Estimates, from a fitted model

Each compound, then its ML-estimated energy gap [eV]
ErZnO<sub>3</sub>: 4.03
Sr<sub>3</sub>AgTaO<sub>6</sub>: 3.38
BaFe<sub>4</sub>NiO<sub>8</sub>: 1.86
Co<sub>3</sub>As<sub>2</sub>H<sub>16</sub>S<sub>16</sub>: 2.21
MgIn2Te4: 1.56
As<sub>0.9</sub>Ga<sub>0.81</sub>In<sub>0.19</sub>P<sub>0.1</sub>: 1.32
PbTi<sub>2</sub>V<sub>2</sub>O<sub>11</sub>: 2.19
Zn<sub>0.79</sub>Mn<sub>0.21</sub>Te: 2.24
ZnAgPS<sub>3</sub>: 2.65
Si<sub>2.85</sub>Ge<sub>0.15</sub>N<sub>4</sub>: 5.23
Ga<sub>2</sub>SnSe<sub>5</sub>: 1.78
CaZrO<sub>0.1</sub>S<sub>2.9</sub>: 2.15
Ga8Sb2S15: 2.83
RbAg<sub>5</sub>Te<sub>3</sub> (space group P4<sub>2</sub>/mnm, #136): 0.62
ONi(CN)<sub>4</sub>: 4.11
FeORbSe: 1.28